Approximate values from a learned model for known or invented materials (not simulated directly):

- Y2Cu7Al in P-4m2: ML-DFT (r2SCAN) predicted band-gap energy 0.00 eV
- PtGe2 on GaN(000-1): ML-DFT (r2SCAN) interface energy 1.42 J/m2
- N2S2Sn in Ama2, orthorhombic: ML-r2SCAN+rVV10 bulk elastic modulus 17.7 GPa
- monolayer HfSe2 on VTe2: ML-r2SCAN+rVV10 with HSE06 band edges (remark: this method failed a lab check) electron Schottky barrier 0.27 eV
- Ca2O6RhV in P2_1/c, monoclinic: ML-DFT (r2SCAN) hole mass 3.3 mₑ
- LaMg2NbN4 in Pmn21, Li on Mg's site: ML-hybrid DFT (HSE06) (remark: further charges may be stable) (-1/0) defect level above the top of the valence band 0.38 eV
- glassy Zr0.36Al0.33Ca0.31O1.525: ML-r2SCAN+rVV10 (remark: a learned potential made the glass) formation energy -3.44 eV per atom
- Fe3Ge2Ir3Mg6Si4 in Ibam, orthorhombic: ML-DFT (r2SCAN) predicted band-gap energy 0.00 eV